ML-r²SCAN predicts that AsK$_2$O$_4$Rb (space group I$\bar{4}$2m, No. 121) has an electron density of states mass of 0.47 m_e.
ML-r2SCAN+rVV10 shifted to the HSE06 gap predicts that RbKNa2Se2 (space group P4mm) has a direct absorption at 589 nm of 0.0 per μm.
ML-r²SCAN gives MgNZr$_3$ (space group Cmcm, No. 63) a states at Fermi level with spin-orbit coupling of 0.570 per eV per atom.
ML-r²SCAN gives Ag$_2$As$_4$CCa$_2$Nb$_2$ (space group P$\bar{4}$m2, No. 115) an elastic constant (C33) of 123 GPa.
ML-HSE06 + SOC predicts that the In$_{0.375}$Ga$_{0.625}$As$_{0.5625}$P$_{0.4375}$–Zn$_{0.4375}$Mg$_{0.5625}$S$_{0.9375}$Te$_{0.0625}$ heterointerface on GaAs$_{0.34}$P$_{0.66}$(110) has a predicted second layer's gap of 3.21 eV.
ML-r²SCAN gives DyGdH$_4$I$_2$O$_4$ (space group P$\bar{1}$, No. 2) a transverse sound speed of 1.58 km/s.
ML-r2SCAN+rVV10 gives AuS$_2$TlY (space group P1, No. 1) (300 K) a four phonon percent of heat carrying phonons scattering of 20.5.
ML-r2SCAN+rVV10 predicts that Rb$_2$WO$_4$ (rubidium tungstate) (space group Pnma, No. 62) (300 K) has an isochoric heat capacity of 1.67 MJ/(m³ K).
ML-r2SCAN shifted to the HSE06 gap gives Ge$_2$Si$_5$Sr$_6$ (space group I$\bar{4}$2m, No. 121) a direct absorption at 589 nm of 34.0 per μm.
ML-r²SCAN gives Na3OI (space group P42/m) (at 300 K) a lattice thermal conductivity of 1.38 W/(m K).
ML-r²SCAN gives GaGe$_2$NdTe$_7$ (space group P2$_1$/c, No. 14) a Young's modulus of 28.9 GPa.
ML-r²SCAN gives Mg2Fe6AgAu6 (space group Cccm) a width of hyperbolic range of 0.000 eV.